A fitted model's guesses for possibly hypothetical materials (not first-principles results):

| compound | method | remark | modulus of elasticity [GPa] |
|---|---|---|---|
| amorphous Hf63Si22Cu9Zr6 oxide | ML-r2SCAN+rVV10 | a learned potential made the glass | 122 |